Estimates, from a fitted model

# ML-estimated elastic constant C44 [GPa]; ML-estimated Debye temperature Θ_D [kelvin]; ML-estimated incompressibility [gigapascals]; ML-estimated room-temperature thermal conductivity [W/(m K)]
MnBe₂S₄ | 34.5 420 65 3.6
NbCu₂Sn (Fm3̄m) | 76 230 134 21
Sc₀.₉₅Mg₀.₀₅Ag | 44.5 270 84 29
LaTm (Pm3̄m) | 23.8 160 37.1 12
Ba6Eu2VO7 | 29.4 250 63 1.1
Tl2S13Ir4Pb2 | 27.8 210 51 2.8
SrMg(CO3)2 | 33.7 490 83 3.1
CeAs₂ | 42.2 280 73 2.2